Surrogate-model predictions

Within ML-predicted HSE06, a defect pair of vanadium in an interstitial position and beryllium incorporated on the silicon sublattice in alpha-quartz silica is found to have a binding energy (positive if they attract) (Be_Si(0) + vanadium_i(+2) → Be_Si–vanadium_i(+2)) of 2.89 eV.
A vacancy on the O sublattice with P occupying one Ga site as its nearest neighbour in beta-Ga2O3 (C2/m) was studied in surrogate HSE06, where its pair binding energy at total charge +2 equals 0.01 eV.
S at an O site beside substitutional Ag on the Hf sublattice in monoclinic HfO2 was studied in ML-predicted HSE06, where its neutral-state association energy equals 4.28 eV.
The Ag_Ce-Ta_Ce complex in fluorite CeO2 was studied in ML-estimated HSE06, where its neutral-state association energy equals 3.09 eV.